amorphous Mn72Ga16B12
functional: ML-r2SCAN
remark: a learned potential made the glass
formation energy: 0.09 eV/atom

amorphous B43W30P27 oxide
functional: ML-r2SCAN+rVV10
remark: a learned potential made the glass
formation energy: -2.30 eV/atom

glassy In0.62Ga0.21Zn0.11Sn0.06O1.48
functional: ML-r2SCAN+rVV10
remark: a learned potential made the glass
formation energy: -1.80 eV/atom

glassy Se0.46Te0.35Zr0.19
functional: ML-r2SCAN+rVV10
remark: a learned potential made the glass
formation energy: -0.50 eV/atom

glassy Te0.43Sb0.4As0.11P0.06
functional: ML-r2SCAN+rVV10
remark: a learned potential made the glass
formation energy: 0.06 eV/atom

glassy Si0.44S0.31Se0.25
functional: ML-r2SCAN+rVV10
remark: a learned potential made the glass
formation energy: -0.39 eV/atom

glassy Te0.46As0.32La0.22
functional: ML-r2SCAN+rVV10
remark: a learned potential made the glass
formation energy: -0.56 eV/atom

glassy B (3.149 g/cm3)
functional: ML-r2SCAN+rVV10
remark: a learned potential made the glass
formation energy: 0.29 eV/atom

amorphous Cu40La35Ca25 oxide
functional: ML-r2SCAN+rVV10
remark: a learned potential made the glass
formation energy: -2.67 eV/atom

glassy Nb0.72Y0.28O2.22
functional: ML-r2SCAN+rVV10
remark: a learned potential made the glass
formation energy: -3.13 eV/atom

amorphous Si82Ge12Al6 oxynitride with 59% N
functional: ML-r2SCAN+rVV10
remark: a learned potential made the glass
formation energy: -1.65 eV/atom

glassy In0.38B0.32Si0.3O1.65
functional: ML-r2SCAN+rVV10
remark: a learned potential made the glass
formation energy: -2.38 eV/atom

glassy Hf0.81Na0.19O1.72
functional: ML-r2SCAN+rVV10
remark: a learned potential made the glass
formation energy: -3.58 eV/atom

glassy lanthanum yttrium aluminum boron oxynitride (Y/(La+Y+Al+B) = 0.28, Al/(La+Y+Al+B) = 0.17, B/(La+Y+Al+B) = 0.12, N/(N+O) = 0.41)
functional: ML-r2SCAN+rVV10
remark: a learned potential made the glass
formation energy: -2.67 eV/atom

amorphous Zn63Hf27Bi10 oxide
functional: ML-r2SCAN+rVV10
remark: a learned potential made the glass
formation energy: -2.28 eV/atom

amorphous P16Ag84
functional: ML-r2SCAN+rVV10
remark: a learned potential made the glass
formation energy: 0.14 eV/atom

glassy Sn0.42Ge0.27Ga0.16Si0.15O1.92
functional: ML-r2SCAN+rVV10
remark: a learned potential made the glass
formation energy: -1.91 eV/atom

glassy Si0.37Ga0.33Zn0.18W0.12O1.78
functional: ML-r2SCAN+rVV10
remark: a learned potential made the glass
formation energy: -2.33 eV/atom

amorphous Hf60Nb24Zr16 oxide
functional: ML-r2SCAN+rVV10
remark: a learned potential made the glass
formation energy: -3.50 eV/atom

amorphous Mo79Ta18W3
functional: ML-r2SCAN
remark: a learned potential made the glass
formation energy: 0.28 eV/atom

amorphous Al50B42Sr8 oxynitride with 31% N
functional: ML-r2SCAN+rVV10
remark: a learned potential made the glass
formation energy: -2.36 eV/atom

amorphous La75Al15Si10 oxynitride with 18% N
functional: ML-r2SCAN+rVV10
remark: a learned potential made the glass
formation energy: -3.17 eV/atom

glassy S0.68Sn0.32
functional: ML-r2SCAN+rVV10
remark: a learned potential made the glass
formation energy: -0.28 eV/atom

glassy Hf0.54Mg0.29Si0.17O1.71
functional: ML-r2SCAN+rVV10
remark: a learned potential made the glass
formation energy: -3.42 eV/atom